Estimates from a network trained on simulations for possibly hypothetical materials.

triclinic Ca$_{2}$AlF$_{8}$ (calcium aluminum fluoride) in P$\bar{1}$, triclinic by ML-r²SCAN => m$_{h}$ 9.3 m0
amorphous Ge42B13Te45 by ML-r2SCAN with HSE06's shift (remark: a learned potential made the glass; this method failed a lab check) => estimated Tauc-plot optical bandgap 0.54 eV
ZrV2O7 in Pa-3 by ML-r²SCAN (remark: without LO-TO splitting) => ω$_{max}$(Γ) 1054 cm^-1
hexagonal Rb$_{3}$Tl$_{5}$Si$_{4}$O$_{14}$ in P$\bar{6}$m2, hexagonal by ML-r2SCANh => estimated band gap E$_{g}$ 2.80 eV
amorphous Si75Hf16Al9 oxide by ML-r2SCAN with HSE06's shift (remark: a learned potential made the glass; this method failed a lab check) => estimated Tauc-plot optical bandgap 6.40 eV
Ni$_{3}$Sb/SiGe (001) contact by ML-r2SCAN with HSE06 band edges (remark: this method failed a lab check) => electron Schottky barrier 0.72 eV
rhombohedral Ga$_{2}$O$_{3}$ (01$\bar{1}$2)/tetragonal InGaSb$_{2}$ (100) [zincblende (110)] interface by ML-r2SCAN+rVV10 (remark: this method failed a lab check) => work of interfacial separation 0.71 J/m^2
melt-quenched amorphous Al$_{0.39}$Si$_{0.34}$Ti$_{0.27}$O$_{1.81}$ by ML-r²SCAN (remark: a learned potential made the glass) => formation energy -3.03 eV/atom